Machine-learning estimates, not calculations

formula  method  remark  work of separation [J/m²]
Fm-3m Au(100) on P3121 IrGe4(10-11)  surrogate r2SCAN+rVV10  -  1.9
Immm V3B4(112) on Im-3m Fe(111)  surrogate r2SCAN+rVV10  -  5
BaNb4O6(001)/AlSb(110) stack  surrogate r2SCAN+rVV10  this method failed a lab check: work of separation  0.6
ScRh3(100)/Cu(110) stack  surrogate r2SCAN+rVV10  -  3.8
Ru2Si(001)/Ir(100) stack  surrogate r2SCAN+rVV10  -  5.2
F-43m GaN(111)A on Fm-3m ZrO2(111)  surrogate r2SCAN+rVV10  -  2.1
Fe(110) on Sb2O3(100) (valentinite structure)  surrogate r2SCAN+rVV10  this method failed a lab check: a work of adhesion's change between two substrates  1
Ta2Si(211)/NiAl(110) stack  surrogate r2SCAN+rVV10  -  3.8
MoN(10-11)/PdGe(011) stack  surrogate r2SCAN+rVV10  -  2.3
ZrC(100)/Ta4N5(001) stack  surrogate r2SCAN+rVV10  -  2.5
TbZn(110)/RbLaS2(10-14) stack  surrogate r2SCAN+rVV10  this method failed a lab check: work of separation  1
La(111)/YF3(001)  surrogate r2SCAN+rVV10  this method failed a lab check: a work of adhesion's change between two substrates  1.1
TiGe2(010)/SrHg(111) stack  surrogate r2SCAN+rVV10  -  1.5
Pm(0001)/MgAu(100) stack  surrogate r2SCAN+rVV10  -  2.6
Ru(0001)/Li3PO4(100) stack  surrogate r2SCAN+rVV10  this method failed a lab check: work of separation  0.6
HfC(100)/MnPt(001) stack  surrogate r2SCAN+rVV10  -  2.9
Fm-3m RbI(100) on Fm-3m Cs2TeCl6(111)  surrogate r2SCAN+rVV10  -  0.2
AlB2-type YSi2(11-20)/Zn(10-10) stack  surrogate r2SCAN+rVV10  -  1.3
TiH2(101)/Sr3V2O8(01-12) stack  surrogate r2SCAN+rVV10  this method failed a lab check: work of separation  0.9
P63/mmc C(0001) on Fddd Ag2SO4(001)  surrogate r2SCAN+rVV10  this method failed a lab check: work of separation  0.4
Gd2BiO2(101)/Nb(111) stack  surrogate r2SCAN+rVV10  -  2.7
CoB(210)/Bi2In4S9(100) stack  surrogate r2SCAN+rVV10  this method failed a lab check: work of separation  1
P-3m1 PdTe2(0001) on Pm-3m FeNi3(100)  surrogate r2SCAN+rVV10  -  2.4
Ta4AlC3(0001)/TmIn3(110) stack  surrogate r2SCAN+rVV10  -  3
CaBr2(110)/RbNdSe2(10-14) stack  surrogate r2SCAN+rVV10  -  0.5
ZnSe(111)A/PbTe(111) stack  surrogate r2SCAN+rVV10  -  0.4
R32 Ni3Se2(10-11) on R-3m Ba3Nb2O8(0001)  surrogate r2SCAN+rVV10  this method failed a lab check: work of separation  0.3
Na(111)/Cu2O(111) stack  surrogate r2SCAN+rVV10  this method failed a lab check: work of separation  1.2
SrSn2As2(0001)/Cs2Se3(110) stack  surrogate r2SCAN+rVV10  this method failed a lab check: work of separation  0.4
P63/mmc NiSb(0001) on Pm-3m SmRh(111)  surrogate r2SCAN+rVV10  -  3.3
SrNb4O6(001)/ScF3(100) stack  surrogate r2SCAN+rVV10  this method failed a lab check: work of separation  1.6
I4/mmm NbPd3(001) on I41/amd WB(001)  surrogate r2SCAN+rVV10  -  4.9